Task: estimate the ML-r2SCAN meta-GGA result for Dy2LiGa2 (space group C2/m).
Answer: shear elastic modulus 40.2 GPa

Task: estimate the ML-r2SCAN with HSE06's shift result for non-crystalline (Al<sub>2</sub>O<sub>3</sub>)<sub>0.227</sub>(TiO<sub>2</sub>)<sub>0.429</sub>(HfO<sub>2</sub>)<sub>0.344</sub> (remark: a learned potential made the glass; this method failed a lab check).
Answer: estimated optical band gap E<sub>g</sub> from the Tauc plot 4.28 eV

Task: estimate the ML-r2SCAN meta-GGA result for a dilute Sn solute in Pd (space group Fm-3m).
Answer: impurity solution energy relative to its pure element -2.04 eV

Task: estimate the ML-DFT (PBEsol) result for LiTiSc<sub>2</sub> (space group #11).
Answer: bulk modulus B<sub>0</sub> 52 GPa

Q: What does ML-r2SCAN meta-GGA give for the a-SiO<sub>2</sub>/a-HfO<sub>2</sub> heterostructure with a ternary oxide interlayer of 75 cation% Sc and 25 cation% Sm (remark: a learned potential made the glass; this method failed a lab check; the HfO2 is largely crystalline)?
A: The gate threshold voltage shift is -0.225 V.

Q: What does ML-r2SCAN meta-GGA give for La<sub>2</sub>Sn<sub>5</sub>/Si(001)?
A: The specific interface energy γ<sub>i</sub> is 0.59 J/m^2.

Q: What does ML-r2SCAN meta-GGA give for the (101) surface of K6SrSi4O12 (space group C2/m)?
A: The surface energy σ is 0.60 J/m^2.

Q: What does ML-r2SCANh give for Ra3MoW2O12 (space group P21/m)?
A: The static ε<sub>r</sub> is 16.7.

Q: What does ML-r2SCAN meta-GGA give for LaRbP<sub>4</sub>O<sub>12</sub> (space group #1) (temperature: 300 K)?
A: The monoisotopic lattice thermal conductivity is 1.26 W/mK.

Task: estimate the ML-HSE06 with spin–orbit coupling result for GaAs0.0625Sb0.9375/In0.75Ga0.25As on InAs(001) (remark: this method failed a lab check).
Answer: barrier height for holes going from GaAs<sub>0.0625</sub>Sb<sub>0.9375</sub> to In<sub>0.75</sub>Ga<sub>0.25</sub>As 0.48 eV

Task: estimate the ML-HSE06 hybrid DFT result for Ti<sub>4</sub>La<sub>6</sub>Si<sub>2</sub>O<sub>21</sub> (space group #23).
Answer: static ε<sub>r</sub> 35.0

Q: What does ML-HSE06 with spin–orbit coupling give for the InGaAs (In content 81.25%)/In<sub>0.1875</sub>Al<sub>0.3125</sub>Ga<sub>0.5</sub>As<sub>0.8125</sub>Sb<sub>0.1875</sub> heterojunction on a (001) GaAs substrate (remark: this method failed a lab check)?
A: The barrier height for holes going from In<sub>0.8125</sub>Ga<sub>0.1875</sub>As to In<sub>0.1875</sub>Al<sub>0.3125</sub>Ga<sub>0.5</sub>As<sub>0.8125</sub>Sb<sub>0.1875</sub> is 0.05 eV.

Q: What does ML-r2SCAN+rVV10 give for Ag<sub>2</sub>K<sub>2</sub>GeTe<sub>4</sub> (space group #70)?
A: The estimated band gap is 0.44 eV.

Q: What does ML-r2SCAN meta-GGA give for a (110)-oriented surface of Cd<sub>8</sub>CuAg<sub>15</sub>Si<sub>8</sub>Sb<sub>32</sub> (space group #1)?
A: The surface energy σ is 0.41 J/m^2.

Task: estimate the ML-r2SCAN+rVV10 with HSE06 band edges result for an I4<sub>1</sub>/a SrMoO<sub>4</sub>(001)/P4<sub>2</sub>/mnm SnO<sub>2</sub>(101) heterostructure.
Answer: barrier height for holes going from SrMoO<sub>4</sub> to SnO<sub>2</sub> -0.68 eV

Task: estimate the ML-RPBE result for the (110) surface of Rh2MnAl (space group Fm-3m).
Answer: ΔE_O (RPBE) -0.09 eV

Q: What does ML-r2SCAN+rVV10 give for the HfTe<sub>2</sub>/1L-Sb<sub>2</sub>Te<sub>3</sub> contact?
A: The unrelaxed separation energy per unit area is 0.25 J/m^2.

Task: estimate the ML-HSE06 with spin–orbit coupling result for the ZnCdSe (Zn content 50%)/In<sub>0.875</sub>Ga<sub>0.125</sub>As<sub>0.375</sub>P<sub>0.625</sub> heterojunction on a (001) In<sub>0.9125</sub>Al<sub>0.0875</sub>As substrate (remark: this method failed a lab check).
Answer: barrier height for holes going from Zn<sub>0.5</sub>Cd<sub>0.5</sub>Se to In<sub>0.875</sub>Ga<sub>0.125</sub>As<sub>0.375</sub>P<sub>0.625</sub> -0.55 eV

Q: What does ML-r2SCAN+rVV10 with HSE06 band edges give for Cd(0001) on a thortveitite-structured Y<sub>2</sub>Si<sub>2</sub>O<sub>7</sub>(110) substrate?
A: The Schottky barrier Φ<sub>n</sub> is 2.41 eV.

Task: estimate the ML-r2SCAN meta-GGA result for PtCo<sub>9</sub>Nb<sub>11</sub> (space group #194).
Answer: enthalpy of formation -0.13 eV/atom

Task: estimate the ML-r2SCAN meta-GGA result for Sn<sub>7</sub>NiMo<sub>3</sub> (space group #38).
Answer: bulk modulus B<sub>0</sub> 116 GPa

Task: estimate the ML-r2SCAN meta-GGA result for Ba<sub>2</sub>O<sub>17</sub> (space group #194).
Answer: shear elastic modulus 10.1 GPa

Task: estimate the ML-r2SCAN with hybrid band edges result for the a-Sm<sub>0.9</sub>Sc<sub>0.1</sub>O<sub>1.09</sub>N<sub>0.27</sub>/GaN interface (remark: a learned potential made the glass; this method failed a lab check; 4f levels left out).
Answer: barrier height for electrons going from GaN to Sm<sub>0.9</sub>Sc<sub>0.1</sub>O<sub>1.09</sub>N<sub>0.27</sub> 0.92 eV

Task: estimate the ML-RPBE result for the (010) surface of Ba3Rh (space group Cmcm).
Answer: ΔE_S (RPBE) -2.68 eV